These calculated values have been blurred a little, so none is exact.

The approximate r²SCAN+rVV10 with HSE06 band edges data give the hole barrier from the lower sheet into the upper for a bilayer with SnSe₂ on top of GaTe (remark: this method failed a lab check: barrier for holes) as 0.77 eV.
Method: approximate r²SCAN+rVV10 with HSE06 band edges; property: hole barrier from the lower sheet into the upper; structure: a bilayer with SiH on top of HfNBr (remark: this method failed a lab check: barrier for holes); value: about -1.87 eV.
Based on approximate r²SCAN+rVV10 with HSE06 band edges, the hole barrier from the lower sheet into the upper for LaOBr on ZrSe3 (remark: this method failed a lab check: barrier for holes) is estimated at about 2.06 eV.
Estimated hole barrier from the lower sheet into the upper for a bilayer with PtO₂ on top of In2Se3-tet (remark: this method failed a lab check: barrier for holes) (approximate r²SCAN+rVV10 with HSE06 band edges): about 2.73 eV.
Within the approximate r²SCAN+rVV10 with HSE06 band edges approximation, the hole barrier from the lower sheet into the upper for a bilayer with ZrSSe on top of PtTe₂ (remark: unreliable, as it has next to no gap; this method failed a lab check: barrier for holes) takes the value 1.7 eV.
Modelling ZrS3 on phosphorene (remark: this method failed a lab check: barrier for holes) with approximate r²SCAN+rVV10 with HSE06 band edges, one finds that the hole barrier from the lower sheet into the upper is 0.94 eV.
For the hole barrier from the lower sheet into the upper of PbI2 on Bi2Te2Se (remark: this method failed a lab check: barrier for holes), approximate r²SCAN+rVV10 with HSE06 band edges yields about 1.43 eV.
With exchange and correlation described by approximate r²SCAN+rVV10 with HSE06 band edges, the hole barrier from the lower sheet into the upper for PtSSe on ZrS2 (remark: this method failed a lab check: barrier for holes) is about -1.2 eV.
For the hole barrier from the lower sheet into the upper of a bilayer with SnS on top of GeS (remark: this method failed a lab check: barrier for holes), approximate r²SCAN+rVV10 with HSE06 band edges yields -0.7 eV.
Approximate r²SCAN+rVV10 with HSE06 band edges predicts the hole barrier from the lower sheet into the upper for a bilayer with BiOCl on top of SiH (remark: this method failed a lab check: barrier for holes) to be 2.91 eV.
The approximate r²SCAN+rVV10 with HSE06 band edges number for the hole barrier from the lower sheet into the upper of SnO on BiBrTe (remark: this method failed a lab check: barrier for holes) is 0.74 eV.
Property: hole barrier from the lower sheet into the upper; system: Mo0.25W0.75Se2 on ZrSe2 (remark: this method failed a lab check: barrier for holes); approximate r²SCAN+rVV10 with HSE06 band edges value: -0.87 eV.
For the hole barrier from the lower sheet into the upper for a bilayer with WSi₂N₄ on top of SnSe (remark: this method failed a lab check: barrier for holes), the approximate r²SCAN+rVV10 with HSE06 band edges value is about 1.5 eV.
